Y3Pd (space group Pnma) / ML-r2SCAN meta-GGA / estimated band gap Eg: 0.00 eV